| compound | symmetry | case | method | result |
|---|---|---|---|---|
| orthorhombic Sc2Nb3Zn3 intermetallic | #47 | - | ML-r²SCAN | enthalpy of formation -0.14 eV/atom |
| rhombohedral zinc zirconate (11-23) | #167 | from the bulk band edges | ML-HSE06 | IP 7.74 eV |